Learned estimates of DFT results for real and hypothetical materials (not first-principles results)

Compound & Symmetry & System & Theory & Result \\
\hline
cesium palladium chloride (CsPd$_2$Cl$_5$) & Pnma & at 300 K & ML-r2SCAN+rVV10 & κ$_L$ (isotopically pure) 0.5 W m-1 K-1 \\
Na$_2$CdSiS$_4$ & Pmn2$_1$ & at 300 K & ML-r2SCAN & κ$_L$ (isotopically pure) 1.6 W m-1 K-1 \\
In$_2$Ga$_3$P$_3$S$_3$ & Cc & - & ML-r2SCAN+rVV10 & κ$_L$ (avg., isotopically pure, 300 K, r2SCAN-BTE) 9 W m-1 K-1 \\
GdSiS$_3$ & R$\bar{3}$ & at 300 K & ML-r2SCAN+rVV10 & κ$_L$ (isotopically pure) 4 W m-1 K-1 \\
Ga2GeTe & I-42d & - & ML-r2SCAN & κ$_L$ (avg., isotopically pure, 300 K, r2SCAN-BTE) 11 W m-1 K-1 \\
C$_{12}$H$_{13}$N$_3$O$_3$ & P1 & - & ML-r2SCAN & κ$_L$ (avg., isotopically pure, 300 K, r2SCAN-BTE) 1.6 W m-1 K-1 \\
CsY5Sn3RuS12 & C2/m & at 300 K & ML-r2SCAN & κ$_L$ (isotopically pure) 1.1 W m-1 K-1 \\
Sc$_4$Si$_3$O$_{12}$ & Pmma & - & ML-r2SCAN & κ$_L$ (avg., isotopically pure, 300 K, r2SCAN-BTE) 7 W m-1 K-1 \\
potassium francium indium sulfide (KFr$_6$In$_7$S$_{14}$) & R$\bar{3}$ & temperature: 300 & ML-r2SCAN & κ$_L$ (avg., isotopically pure, 300 K, r2SCAN-BTE) 0.4 W m-1 K-1 \\
thallium niobium oxide (TlNb$_3$O$_9$) & Cc & temperature: 300 & ML-r2SCAN & κ$_L$ (avg., isotopically pure, 300 K, r2SCAN-BTE) 1.8 W m-1 K-1 \\
zirconium tin sulfide (ZrSnS$_3$) & Pnma & - & ML-r2SCAN & κ$_L$ (avg., isotopically pure, 300 K, r2SCAN-BTE) 1.9 W m-1 K-1 \\
RbPHSe$_3$ & R3 & - & ML-r2SCAN+rVV10 & κ$_L$ (avg., isotopically pure, 300 K, r2SCAN-BTE) 0.4 W m-1 K-1 \\